At the ML-DFT (r2SCAN) level, Al1 Ca2 Zn3 (P63/mmc, no. 194) shows an interband ε2 (3 eV) of 8.